Cu2Dy2Sb5S3 (space group Cmcm) by ML-PBEsol + SOC → electron-phonon resistivity at 300 K 28.7 μΩ-cm
TaNi3/diamond(110) interface by ML-DFT (r2SCAN) → interfacial energy σ 3.92 J m⁻²
NiBiO2F (space group Cc) by ML-DFT (r2SCAN) → r2SCAN electronic dielectric constant 5.02
AlAs0.6875N0.3125/Al0.25Ga0.75As on GaAs(001) by ML-HSE06 + SOC (remark: this method failed a lab check) → conduction band step from AlAs0.6875N0.3125 to Al0.25Ga0.75As 0.14 eV
cesium rubidium arsenide (CsRb2As) (space group Fm-3m), (210) facet by an ML model of the study of adsorption in HSE06 (starting from r2SCAN's structures) → E_ads of CO (HSE06) -0.61 eV
AgBi2InSe5 (space group R3m), F on Se's site by ML-r2SCAN with HSE06 band edges (remark: further charges may be stable) → (+1/0) thermodynamic transition level above the valence band edge 0.77 eV
Sr3Te4O11 (space group P-1) by ML-DFT (r2SCAN) (remark: without LO-TO splitting) → highest-frequency Γ mode without LO–TO splitting 795 cm^-1
AlTi5Rb8KS8O8 (space group Cm) by ML-DFT (r2SCAN) → hole effective mass 4.3 m_e
AgNbO3/SrZr0.75Hf0.25O3 on Ba0.5Pb0.5TiO3(001) by an ML model of a dielectric-dependent hybrid + SOC (remark: this method failed a lab check) → conduction band step from AgNbO3 to SrZr0.75Hf0.25O3 2.54 eV
amorphous W60Si11Ti22Ta7 by ML-DFT (r2SCAN) (remark: a learned potential made the glass) → formation energy per atom (E_form) 0.13 eV per atom
Yb3Si5/ZnSe(110) interface by ML-DFT (r2SCAN) → interfacial energy σ -0.48 J m⁻²
CuGaS2(101) [I-42d]/InP(110) [F-43m] interface, lattice match 2 by ML-r2SCAN+rVV10 (remark: this method failed a lab check) → work per unit area to separate the interface into two free surfaces 0.78 J m⁻²
gadolinium vanadium oxide (GdVO3) (space group Pnma), vacancy-mediated Gd self-diffusion, ion charge: 3, path: the easiest by ML-r2SCAN+U on a learned potential's paths → E_mig 3.11 eV
lanthanum vanadium platinum nitride (La3V2Pt2N4) (space group I4/mmm), (001) facet by an ML model of the study of adsorption in HSE06 (starting from r2SCAN's structures) → E_ads of OH (HSE06) -0.72 eV
ReB2 on Si(001), with segregated In by ML-DFT (r2SCAN) → interfacial energy σ 2.39 J m⁻²
C10H4Br5NO2S (space group P-1) by ML-hybrid DFT (HSE06) → predicted band-gap energy 3.58 eV
InNi2AsO6 (space group R3) by ML-r2SCAN+U (remark: without LO-TO splitting) → highest-frequency Γ mode without LO–TO splitting 701 cm^-1
amorphous zirconium strontium lanthanum oxynitride (Sr/(Zr+Sr+La) = 0.27, La/(Zr+Sr+La) = 0.11, N/(N+O) = 0.38) by ML-r2SCAN+rVV10 (remark: a learned potential made the glass) → formation energy per atom (E_form) -2.76 eV per atom
Mo-Rh-Pt compound Mo2RhPt (space group Pmm2), (001) facet by ML-DFT (r2SCAN) → work function φ 4.91 eV
YP(100) [Fm-3m] on top of Ba3As14(011) [P21/c] by ML-r2SCAN+rVV10 with HSE06 band edges (remark: this method failed a lab check) → barrier height Φ_Bn 0.68 eV
vanadium rhodium hydride (V2RhH6) (space group Immm) by ML-DFT (PBEsol) → G 66 GPa
(010) Zr3Te6MoOs3 surface (space group Cm) by ML-r2SCAN+rVV10 → VBM depth below vacuum 4.32 eV
ordered Mg0.5Cd0.5O (space group Cm), H at an interstitial site by ML-r2SCAN with HSE06 band edges (remark: further charges may be stable) → (+1/0) thermodynamic transition level above the valence band edge 2.37 eV
ZrSe3(001) [P21/m]/SrH2(100) [Pnma] by ML-r2SCAN+rVV10 with HSE06 band edges → valence band step from SrH2 to ZrSe3 0.32 eV